The ML-estimated H_V associated with Ce3TaO2F10 is 646 HV.